Rough figures, taken from calculations and perturbed at random.

When the interface of β-Al$_{0.5}$Ga$_{1.5}$O$_{3}$ with β-Al$_{1.25}$In$_{0.5}$Ga$_{0.25}$O$_{3}$ on a (010) β-Al$_{0.5}$Ga$_{1.5}$O$_{3}$ substrate (remark: this method failed a lab check: barrier for holes) is treated with approximate dielectric-dependent hybrid + SOC, the ΔE$_{v}$ (β-Al$_{0.5}$Ga$_{1.5}$O$_{3}$ relative to β-Al$_{1.25}$In$_{0.5}$Ga$_{0.25}$O$_{3}$) is 0.15 eV.
In the approximate r2SCAN description of interstitial Li at the Ge/Si$_{0.25}$Ge$_{0.75}$(001) interface (at a coverage of 1.59 × 10¹⁴ atoms cm⁻²) (remark: the alloy is an ordered stand-in), the segregation energy from bulk Ge is about 0.0 eV.
As for a NiSi$_{2}$(110) (Fm$\bar{3}$m) contact to Ca$_{2}$Nb$_{2}$O$_{7}$(110) (Fd$\bar{3}$m) (remark: this method failed a lab check: a barrier's change between two metals on one substrate), the p-type barrier height with approximate r2SCAN+rVV10 with HSE06 band edges comes out at 2.40 eV.
The solute segregation energy at the strongest trapping site that approximate r2SCAN assigns to vanadium solute in hcp Co at 850 K is 0.00 eV.
The ideal work of separation obtained with approximate r2SCAN+rVV10 for Ti$_{5}$Se$_{4}$(100) (I4/m) on a MgSiN$_{2}$(010) (Pna2$_{1}$) substrate (remark: this method failed a lab check: work of separation) is about 1.0 J/m^2.
The approximate r2SCAN+rVV10 with HSE06 band edges ΔE$_{v}$ (SrTe relative to InGaSb$_{2}$) for the SrTe(100) (Fm$\bar{3}$m)/InGaSb$_{2}$(100) (P$\bar{4}$m2) [zincblende (110)] heterojunction is about -1.1 eV.
For a system consisting of Pt-vacancy-assisted migration of Pt-site Ag in Pt, the approximate r2SCAN 3D migration barrier is 1.15 eV.
